ML estimates for real and hypothetical materials (not simulated directly):

At the ML-r2SCAN+rVV10 level, amorphous Hf0.73W0.15Ta0.12O2.21 (remark: a learned potential made the glass) shows a mass density of 8.5 g/cm^3. At the ML-r2SCAN+rVV10 level, amorphous As0.17Sb0.11Se0.72 (remark: a learned potential made the glass) shows a mass density of 4.6 g/cm^3. At the ML-r2SCAN+rVV10 level, amorphous Ga27Sb25In22S26 (remark: a learned potential made the glass) shows a mass density of 5.3 g/cm^3. At the ML-r2SCAN level, amorphous Zr48Co15B30Ga7 (remark: a learned potential made the glass) shows a mass density of 6.6 g/cm^3. At the ML-r2SCAN+rVV10 level, amorphous Ta0.9Ca0.07Nb0.03O2.395 (remark: a learned potential made the glass) shows a mass density of 7.2 g/cm^3. At the ML-r2SCAN+rVV10 level, amorphous Ni82P18 oxide (remark: a learned potential made the glass) shows a mass density of 4.8 g/cm^3. At the ML-r2SCAN+rVV10 level, amorphous Si0.69Ca0.27B0.04O1.71 (remark: a learned potential made the glass) shows a mass density of 2.5 g/cm^3. At the ML-r2SCAN+rVV10 level, amorphous In28Zn25Ga24Al23 oxide (remark: a learned potential made the glass) shows a mass density of 5.3 g/cm^3. According to ML-r2SCAN+rVV10, amorphous Al0.29In0.27Se0.44 (remark: a learned potential made the glass) has a mass density of 4.7 g/cm^3. According to ML-r2SCAN+rVV10, amorphous Ta0.77Te0.11Zn0.12O2.265 (remark: a learned potential made the glass) has a mass density of 7.2 g/cm^3. According to ML-r2SCAN+rVV10, amorphous Zn0.59Y0.33Si0.08O1.245 (remark: a learned potential made the glass) has a mass density of 5.2 g/cm^3. At the ML-r2SCAN+rVV10 level, amorphous Ge0.77Lu0.17La0.06O1.885 (remark: a learned potential made the glass) shows a mass density of 5.1 g/cm^3. At the ML-r2SCAN+rVV10 level, amorphous Bi0.09Te0.35Se0.56 (remark: a learned potential made the glass) shows a mass density of 5.2 g/cm^3. At the ML-r2SCAN+rVV10 level, amorphous Sn0.79Mg0.21O1.79 (remark: a learned potential made the glass) shows a mass density of 6.1 g/cm^3. According to ML-r2SCAN+rVV10, SiO2–MgO–B2O3 glass (50.6 mol% SiO2, 37.1 mol% MgO, 12.4 mol% B2O3) (remark: a learned potential made the glass) has a mass density of 2.5 g/cm^3. At the ML-r2SCAN+rVV10 level, amorphous Si0.3B0.29Ta0.25Al0.16O1.9 (remark: a learned potential made the glass) shows a mass density of 3.8 g/cm^3.